Learned estimates of DFT results for possibly hypothetical materials.

two-layer CrS was studied in ML-r2SCAN+rVV10 (remark: this method failed a lab check), where its work of separation equals 0.407 J/m². Within ML-r2SCAN+rVV10, two-layer NbCl3 (remark: this method failed a lab check) is found to have a work of separation of 0.208 J/m². Within ML-r2SCAN+rVV10, two-layer In2Te5 (remark: this method failed a lab check) is found to have a work of separation of 0.283 J/m². Within ML-r2SCAN+rVV10, two-layer IrS2 (remark: this method failed a lab check) is found to have a work of separation of 0.558 J/m².